Estimates, from a fitted model

# ML-estimated lattice constant a [Å]; ML-estimated atomic volume Ω [Å³]
gold carbide AuC2 (#139) 3.72, 14.43
P63/mmc Pd0.95LaAs0.05 4.72, 24.9
erbium vanadium oxide Er4V6O21 (#199) 7.4, 13.24
intermetallic TmInSn2 (#225) 4.71, 24.7
P-6 Pr2Mn3Au9P7 9.0, 18.02
P42/mnm CoSbO4 4.59, 10.38
I4/mcm Li2MnGe2Se6 7.4, 24.2
Sr3Te2O9 (#194) 6.02, 13.58
calcium gold copper arsenide CaAu0.74Cu0.26As (#194) 4.33, 21.4
I4/mcm Sb1.66Bi0.34Pd 6.7, 22.8
Cs3FO (#221) 5.05, 30.4
Ag10Mg2Sb4S13 (#217) 9.9, 21.9
MgYSbO (#129) 4.17, 20.3
Fd-3m CsSrFeF6 9.7, 17.59
In2Sr4Te2Se5 (#127) 9.6, 29.5
P-62m LiBaAs 4.99, 26.9
strontium lutetium cobalt oxide SrLuCo4O7 (#159) 7.1, 12.96
thulium cobalt phosphide TmCo2P2 (#139) 3.88, 13.63
intermetallic Ti0.934Nb0.114Ta0.038Al0.914 (#123) 3.82, 16.54
chromium rubidium sulfide CrRbS2 (#166) 3.66, 21.2
Ge1.1Si1.9Y5 (#193) 8.7, 24.4
P6/mmm ErGaGe4 5.07, 19.44
Pm-3m TeIr3 3.91, 16.53
CdLi2Si3O8 (#227) 9.3, 9.87
gadolinium ruthenium arsenide GdRu3As5 (#193) 8.0, 17.37
SrTePdO6 (#149) 5.15, 13.91
intermetallic Co2Ti0.63V0.37Sn (#225) 6.14, 13.88
intermetallic Pr2MgPd2 (#127) 7.9, 23.7
PbCuLi2N6O12 (#202) 9.6, 11.91
P4/nmm CeMg2Ge2 4.42, 22.2
intermetallic Ta0.9W0.1 (#229) 7.3, 17.80
cesium strontium tin telluride Cs4SrSn3Te9 (#146) 12.8, 41.5